Machine-learning estimates, not calculations

surrogate HSE06 predicts that a W_Hf-H_i pair in o-hafnium(IV) oxide in Pca2_1 (remark: shallow levels aren't counted) has a transition level above valence band (+1/0) of 3.82 eV.